A fitted model's guesses for materials that may not exist (not calculations).

* Co3Cd on amorphous Al2O3: ML-r2SCAN meta-GGA (remark: a learned potential made the glass; this method failed a lab check) effective work function 4.0 eV
* ZrSi/SiO<sub>2</sub> gate stack: ML-r2SCAN meta-GGA (remark: a learned potential made the glass; this method failed a lab check) effective work function 3.8 eV
* crystalline Ni<sub>3</sub>Ir/HfO<sub>2</sub> gate stack: ML-r2SCAN meta-GGA (remark: a learned potential made the glass; this method failed a lab check) effective work function 4.8 eV
* crystalline W<sub>3</sub>V/ZrO<sub>2</sub> gate stack: ML-r2SCAN meta-GGA (remark: a learned potential made the glass; this method failed a lab check) effective work function 3.9 eV
* crystalline TaN/HfSiO<sub>4</sub> gate stack, with 2 O/nm² at the interface: ML-r2SCAN meta-GGA (remark: a learned potential made the glass; this method failed a lab check) effective work function 5.5 eV
* crystalline YMoN<sub>2</sub>/Al<sub>2</sub>O<sub>3</sub> gate stack, with 2 O/nm² at the interface: ML-r2SCAN meta-GGA (remark: a learned potential made the glass; this method failed a lab check) effective work function 4.1 eV
* AlBe/HfO<sub>2</sub> gate stack: ML-r2SCAN meta-GGA (remark: a learned potential made the glass; this method failed a lab check) effective work function 3.5 eV
* IrRe on amorphous HfO2: ML-r2SCAN meta-GGA (remark: a learned potential made the glass; this method failed a lab check) effective work function 4.5 eV